Estimated by a model fitted to DFT

We ran estimated r2SCAN+rVV10 on P63/mmc Hf(0001) on P-4m2 Ga2AsP(100) [zincblende (110)] (remark: this method failed a lab check: work of separation) and found that its work of separation is 2.9 J/m².
When LaSeF (0001) grown on CaSO4 (100) is calculated with estimated r2SCAN+rVV10, the work of separation is 0.48 J/m².
When ZrOS (100) grown on BeTe (110) is calculated with estimated r2SCAN+rVV10, the work of separation is 1.09 J/m².
When BaGeO3 (001) grown on LaOS (110) is calculated with estimated r2SCAN+rVV10, the work of separation is 0.93 J/m².
We ran estimated r2SCAN+rVV10 on Ca2SnO4 (010) grown on SnO2 (100) and found that its work of separation is 1.08 J/m².
When PtIn2 (111) grown on Ni3S2 (01-12) is calculated with estimated r2SCAN+rVV10, the work of separation is 2.09 J/m².
We ran estimated r2SCAN+rVV10 on Pm-3m VTc(111) on I4/mmm TiGa3(112) and found that its work of separation is 4.1 J/m².
We ran estimated r2SCAN+rVV10 on Pd2Si (0001) grown on Co2AlSi2 (0001) and found that its work of separation is 3.18 J/m².
We ran estimated r2SCAN+rVV10 on I4/mcm CoSn2(110) on Fm-3m YB12(110) and found that its work of separation is 2.44 J/m².
When SrPd5 (0001) grown on Ag3Sn (100) is calculated with estimated r2SCAN+rVV10, the work of separation is 2.99 J/m².
We ran estimated r2SCAN+rVV10 on WB (112) grown on tetragonal GeO2 (100) (remark: this method failed a lab check: work of separation) and found that its work of separation is 1.66 J/m².
We ran estimated r2SCAN+rVV10 on a film of Ga (010) on MgCO3 (10−14) (remark: this method failed a lab check: a work of adhesion's change between two substrates) and found that its work of separation is 0.29 J/m².